To the reader: each result here is what a machine-learned model estimates the named functional would give, not a calculation or measurement. Some random noise has been added.

The short answer is that the surrogate r2SCAN work of separation after relaxation for the Al(111)/MgF2(110) (rutile structure) boundary decorated with 0.17 ML of H (remark: not checked against measurements) is 0.2 J/m².
In the case of a film of Re(0001) on rock salt-type NbN(001) with an amount of H equivalent to 3/4 ML at the interface (remark: this method has passed no lab check, and failed one on pairs that react), the work of adhesion (energy per area to part the interface into relaxed surfaces, leaving the impurity where the energy is lower) from surrogate r2SCAN+rVV10 is about 1.39 J/m².
Our surrogate r2SCAN+rVV10 estimate of the impurity-modified work of separation for Nb(110) on Ta2C(01-11) (anti-CdI2 structure) with 1.0e15 Al atoms per square centimetre trapped beneath the film (remark: this method has passed no lab check, and failed one on pairs that react) is 3.5 J/m2.
Estimated work of separation for an interface holding S at a coverage of 3/4 ML between Mo(110) and W2C(111) (ζ-Fe2N structure) (remark: not checked against measurements) (surrogate r2SCAN): 1.55 J/m².
System: an interface holding O at an areal density of 13.7 nm^-2 between Bi(0001) and Mo-ended SrMoO3(001) (cubic perovskite structure) (remark: this method has passed no lab check, and failed one on pairs that react); functional: surrogate r2SCAN+rVV10; relaxed work of separation: 1.1 J/m².
What does surrogate r2SCAN give for the work of separation after relaxation of Ir(001) on TiO2-ended cubic perovskite-type BaTiO3(001) with 4.7e14 atoms/cm² of O trapped beneath the film (remark: not checked against measurements)? 0.6 J/m².
Checked the surrogate r2SCAN+rVV10 relaxed separation work for the Sn(100)/ruthenium diboride-type RuB2(210) interface with an amount of Cl equivalent to 0.92 ML (remark: this method has passed no lab check, and failed one on pairs that react) and got 0.5 J/m².
In the surrogate r2SCAN+rVV10 description of the Cr(110)/VSi-ended A15-type V3Si(001) junction incorporating 1.1e15 N atoms per square centimetre (remark: this method has passed no lab check, and failed one on pairs that react), the work of separation (relaxed, with the impurity staying on whichever surface gives the lower energy) is 3.3 J/m².
For reference, the surrogate r2SCAN relaxed separation work (lower of the values for leaving the impurity on the film or on the substrate) for the Cu(111)/BaO-ended BaZrO3(001) (cubic perovskite structure) stack with a sheet density of 2.8e14 B atoms per cm² between the layers (remark: not checked against measurements) is about 1.75 J/m2.
The entry for Rh(111)/Ta-ended tungsten carbide-type TaN(0001) with a sheet density of 3.8e14 P atoms per cm² between film and substrate (remark: this method has passed no lab check, and failed one on pairs that react) records the surrogate r2SCAN+rVV10 relaxed work of adhesion as 5.1 J/m2.
Modelling the Cu(111)/Si-ended X1 oxyorthosilicate-type La2SiO5(010) boundary decorated with S impurities at 7.3e14 cm⁻² (remark: this method failed a lab check: a work of adhesion's change between two substrates) with surrogate r2SCAN+rVV10, one finds that the interfacial work of separation (both surfaces relaxed, impurity retained by the one that binds it more strongly) is 0.5 J/m2.
Estimated separation energy per unit area (after relaxation, impurity kept on the side that minimizes the energy) for rock salt-type TiC(110) coated with W(110), with Al at a coverage of 3/4 ML at the boundary (remark: this method has passed no lab check, and failed one on pairs that react) (surrogate r2SCAN+rVV10): 3.2 J/m2.
The surrogate r2SCAN value of the relaxed adhesion energy (work per area to split the interface, minimized over which surface keeps the impurity) for a layer of CuPd(110) on a substrate of β-YF3-type YF3(001) with 9.2 atoms/nm² of S sandwiched between them (remark: not checked against measurements) is 0.1 J/m2.
Modelling the Au(111)-on-MgWO4(010) (wolframite structure) interface carrying an amount of H equivalent to 0.35 ML (remark: not checked against measurements) with surrogate r2SCAN, one finds that the impurity-modified work of separation is 0.2 J/m².
Our surrogate r2SCAN estimate of the relaxed separation work for Ti(0001) deposited over 3.7 atoms of H per square nanometre on HfC(001) (rock salt structure) (remark: not checked against measurements) is 2.9 J/m2.
For the Rh(111)-on-Ta-ended TaN(0001) (tungsten carbide structure) interface carrying 0.22 ML of H (remark: this method has passed no lab check, and failed one on pairs that react), the relaxed adhesion energy (work per area to split the interface, minimized over which surface keeps the impurity) expected from surrogate r2SCAN+rVV10 is 5.19 J/m2.
